Estimates, from a fitted model

compound | ML-estimated lattice constant [ångströms]
CsCrO₂ (#166) 3.86
Ca₂CoTe₀.₃W₀.₇O₆ (#87) 6.17
MnCd(SeCN)₄ (#82) 11.4
BaSr₂MgGe₂O₈ (#147) 5.65
Cs₂FeCuO₄ (#166) 6.10
Im-3 Ba4Rb6Tl12Se13 11.4
SrZr₂SbSe₂ (#166) 4.19
Ho₄La₂As₅ (#164) 4.99